Approximate values from a learned model for materials that may not exist.

We ran ML-r2SCAN+rVV10 on amorphous Ti55Ge25Ca20 oxide (remark: a learned potential made the glass) and found that its elastic modulus is 92 GPa.

We ran ML-r2SCAN+rVV10 on amorphous germanium-arsenic-selenium (13 at.% Ge, 15 at.% As and 72 at.% Se) (remark: a learned potential made the glass) and found that its elastic modulus is 13.4 GPa.

We ran ML-r2SCAN+rVV10 on amorphous SiC32.333 (density 3.284 g/cm³) (remark: a learned potential made the glass) and found that its elastic modulus is 703 GPa.

We ran ML-r²SCAN on amorphous titanium-boron-phosphorus (48 at.% Ti, 23 at.% B and 29 at.% P) (remark: a learned potential made the glass; the modulus is about 15% above a fully relaxed glass's) and found that its elastic modulus is 176 GPa.

We ran ML-r2SCAN+rVV10 on amorphous Si15.2Hf11.8Y7.6O65.4 (remark: a learned potential made the glass) and found that its elastic modulus is 98 GPa.

When amorphous Co70B18Ru12 is calculated with ML-r²SCAN (remark: a learned potential made the glass; the modulus is about 15% above a fully relaxed glass's), the elastic modulus is 173 GPa.

We ran ML-r2SCAN+rVV10 on amorphous titanium-silicon (41 at.% Ti and 59 at.% Si, density 2.283 g/cm³) (remark: a learned potential made the glass) and found that its elastic modulus is 141 GPa.

When amorphous Ga54Co36B4P6 is calculated with ML-r²SCAN (remark: a learned potential made the glass; the modulus is about 15% above a fully relaxed glass's), the elastic modulus is 113 GPa.

We ran ML-r2SCAN+rVV10 on amorphous Ga11W17S61Se11 (remark: a learned potential made the glass) and found that its elastic modulus is 28.0 GPa.

We ran ML-r²SCAN on zirconium-tantalum-silicon glass (68 at.% Zr, 14 at.% Ta and 18 at.% Si) (remark: a learned potential made the glass; the modulus is about 15% above a fully relaxed glass's) and found that its elastic modulus is 103 GPa.

When amorphous Hf26.5Ta8.4O47.5N17.6 is calculated with ML-r2SCAN+rVV10 (remark: a learned potential made the glass), the elastic modulus is 155 GPa.

We ran ML-r2SCAN+rVV10 on amorphous aluminum-tellurium-selenium (6 at.% Al, 8 at.% Te and 86 at.% Se) (remark: a learned potential made the glass) and found that its elastic modulus is 13.8 GPa.